Machine-learning estimates, not calculations

Compound; Theory; Remark; Work of separation [J/m²]
Te2SO7(110) deposited on AlTaO4(001); ML-estimated r²SCAN+rVV10; -; 0.72
P63/mmc AuSn(10-11) on I4/mmm MoSi2(110); ML-estimated r²SCAN+rVV10; -; 2
V3B4(001) deposited on cubic LaAlO3(110); ML-estimated r²SCAN+rVV10; this method failed a lab check: work of separation; 2.2
Im-3m Fe(110) on P-3m1 Ag2F(01-11); ML-estimated r²SCAN+rVV10; -; 2.44
V3B4(001) deposited on OsAs2(010); ML-estimated r²SCAN+rVV10; this method failed a lab check: work of separation; 3.21
IrO2(100) deposited on hexagonal MoTe2(0001); ML-estimated r²SCAN+rVV10; this method failed a lab check: work of separation; 0.48
NbIr3(111) deposited on ZrMo2(111); ML-estimated r²SCAN+rVV10; -; 5.85
I4/mmm NbGa3(112) on R-3m Sb(01-15); ML-estimated r²SCAN+rVV10; -; 1.05
Pm-3m HoHg(110) on P6/mmm TaB2(10-11); ML-estimated r²SCAN+rVV10; -; 2.48
Ru2Si(001) deposited on Sr2Si(100); ML-estimated r²SCAN+rVV10; this method failed a lab check: work of separation; 1.95
CuScO2(11-20) deposited on CuGaS2(101); ML-estimated r²SCAN+rVV10; -; 1.12
TiN(100) deposited on SrMnO3(110); ML-estimated r²SCAN+rVV10; this method failed a lab check: work of separation; 2.14
P63/mcm Ta5N6(0001) on P3121 BeF2(10-10); ML-estimated r²SCAN+rVV10; this method failed a lab check: work of separation; 1.52
AgScO2(11-20) deposited on MgF2(100); ML-estimated r²SCAN+rVV10; -; 0.89
Na(110) deposited on Re(10-11); ML-estimated r²SCAN+rVV10; -; 1.59
Ca4Bi2O(001) deposited on LiCl(100); ML-estimated r²SCAN+rVV10; -; 0.3
VIr3(111) deposited on PrBr3(10-10); ML-estimated r²SCAN+rVV10; this method failed a lab check: work of separation; 0.56
HfSi2(001) deposited on NbP(001); ML-estimated r²SCAN+rVV10; -; 3.74
N-ended antiperovskite-structured Ti3AlN(111)/Cu(001) interface; ML-estimated r²SCAN+rVV10; this method has passed no lab check, and failed one on pairs that react; 2.84
P-3m1 Ag2F(01-11) on P-3m1 CaZn2P2(10-11); ML-estimated r²SCAN+rVV10; this method failed a lab check: work of separation; 1.11
Cu3Sn(021) deposited on cubic TaN(100); ML-estimated r²SCAN+rVV10; -; 1.72
P6/mmm CoSn(10-10) on Fm-3m Rh(100); ML-estimated r²SCAN+rVV10; -; 4.45
FeP2(010) deposited on SrBi2Ta2O9(100); ML-estimated r²SCAN+rVV10; -; 1.46
tungsten carbide-structured MoC(10−10)/Al(001) interface; ML-estimated r²SCAN+rVV10; this method has passed no lab check, and failed one on pairs that react; 3.63
TbAs(100) deposited on AuI(001); ML-estimated r²SCAN+rVV10; this method failed a lab check: work of separation; 0.44
Nb2B3(010) deposited on PbTe(100); ML-estimated r²SCAN+rVV10; this method failed a lab check: work of separation; 2.04
TaO2(100) deposited on YSi(001); ML-estimated r²SCAN+rVV10; -; 1.54
RuSi(110) deposited on SrGa4O7(001); ML-estimated r²SCAN+rVV10; -; 2
Ru(10-11) deposited on La2O2Se(0001); ML-estimated r²SCAN+rVV10; this method failed a lab check: work of separation; 1.46
P-3m1 CaCd2As2(0001) on F-43m GaP(110); ML-estimated r²SCAN+rVV10; -; 0.7
Fd-3m TiW(110) [bcc (110)] on Cmcm ScGe(111); ML-estimated r²SCAN+rVV10; -; 3.74
RuB2(001) deposited on GeSe(100); ML-estimated r²SCAN+rVV10; this method failed a lab check: work of separation; 2.25